crystal & functional & remark & hole Schottky barrier [eV] \\
\hline
interface between AuCu$_3$ and BeTe(001) & ML-r2SCAN with HSE06 band edges & this method failed a lab check & 0.57 \\
interface between Ir$_2$P and Ge(001) & ML-r2SCAN with HSE06 band edges & this method failed a lab check & 0.07 \\
Sc5Si3 on H-terminated diamond(001) & ML-r2SCAN with HSE06 band edges & this method failed a lab check & 0.98 \\
interface between RhPb and ZnO(10$\bar{1}$0) & ML-r2SCAN with HSE06 band edges & this method failed a lab check & 2.39 \\
interface between Ti$_2$Pd and SiGe(110) & ML-r2SCAN with HSE06 band edges & this method failed a lab check & 0.48 \\
interface between IrSn and O-terminated diamond(001) & ML-r2SCAN with HSE06 band edges & this method failed a lab check & 2.09 \\
interface between VPd$_3$ and ZnSe(110) & ML-r2SCAN with HSE06 band edges & this method failed a lab check & 1.34 \\
interface between ScPd and SiGe(001) & ML-r2SCAN with HSE06 band edges & this method failed a lab check & 0.65 \\
Ta3Au on ZnO(000-1) & ML-r2SCAN with HSE06 band edges & this method failed a lab check & 2.44 \\
interface between Nb$_3$Pt and Si(111), with Te segregation & ML-r2SCAN with HSE06 band edges & this method failed a lab check & 0.80 \\
interface between MoB and 4H-SiC(0001) & ML-r2SCAN with HSE06 band edges & this method failed a lab check & 1.81 \\
interface between Na and GaN(10$\bar{1}$0) & ML-r2SCAN with HSE06 band edges & this method failed a lab check & 2.09 \\